Surrogate-model predictions

[estimated r2SCAN+rVV10] P-3m1 Zr5Te6(10-10) on P-3m1 PdTe2(0001): interface separation energy = 0.8 J/m2